Machine-learning estimates for possibly hypothetical materials (not simulated directly):

- KInTe₂ (211) (I4/mcm) covered by BiTaO₄ (100) (Pnna): ML-r2SCAN+rVV10 with HSE06 band edges VBM of the film relative to the substrate -2.48 eV
- interface between a-Zr₀.₇Sc₀.₃O₂ and ML WSe₂: ML-r2SCAN with hybrid band edges (remark: a learned potential made the glass; this method failed a lab check) conduction band offset (barrier for electrons) 1.27 eV
- C₁₈H₁₆MnN₅O₄ (space group P1̄): ML-r2SCAN+rVV10 mh 19.6 m_0
- Na3Rh3PtO8 (space group R-3m): ML-HSE06 hybrid DFT estimated VBM–CBM gap 3.06 eV
- Nb₃P₆Rh₃WC (space group P4/mmm): ML-r2SCAN meta-GGA plasma frequency ωp 3.84 eV
- Tl₂ThTe₃ (space group C2/m), (001) face: ML-r2SCAN+rVV10 ionization potential 4.51 eV
- BeWN2 (space group P63mc), (10-10) surface: ML-r2SCAN+rVV10 ionization potential 4.01 eV
- Sc₃BiSb₄O₁₆ (space group P3): ML-r2SCAN meta-GGA estimated VBM–CBM gap 2.87 eV